Surrogate-model predictions

| Formula | Symmetry | Case | Theory | Remark | Result |
|---|---|---|---|---|---|
| quartz-type GeO2 | - | interstitial Na atom and Y at a site normally held by Ge side by side | surrogate HSE06 | shallow levels aren't counted | thermodynamic 0/-2 level above the valence band 5.45 eV |
| zinc-blende SiGe | F-43m | Ga substituting for Ge beside an Au atom occupying a Si site, an ordered alloy | ML-estimated HSE06 | shallow levels aren't counted | -1/-2 level relative to the VBM 0.77 eV |
| TiO2 | - | Br interstitial in charge state +3, rutile | ML-predicted r2SCAN | - | kinetic barrier to long-range diffusion 1.24 eV |
| ZrSiO4 | I41/amd | C hopping via vacancies, zircon-type, on O's site, paired with a vacancy of O, charge 0 | estimated r2SCAN | - | migration barrier 2.25 eV |
| β-Ga2O3 | - | single F interstitial next to Y occupying one Ga site | ML-predicted HSE06 | - | binding energy (positive if they attract) (Y_Ga(0) + F_i(-1) → Y_Ga–F_i(-1)) 0.76 eV |
| α-Al2O3 | - | one Sn atom in place of a host Al atom directly beside S on the O sublattice | ML-predicted HSE06 | shallow levels aren't counted | thermodynamic +3/+1 level above the valence band 1.11 eV |
| hexagonal GaN | - | Mo-on-Ga substitution directly beside Fe at an interstitial site | ML-predicted HSE06 | - | binding energy (positive if they attract) (Mo_Ga(0) + Fe_i(0) → Mo_Ga–Fe_i(0)) 0.75 eV |
| hexagonal La2O3 | - | nearest-neighbor pair of interstitial Ni and a N atom occupying an O site | ML-predicted HSE06 | - | pair binding energy (N_O(-1) + Ni_i(+1) → N_O–Ni_i(0)) 0.64 eV |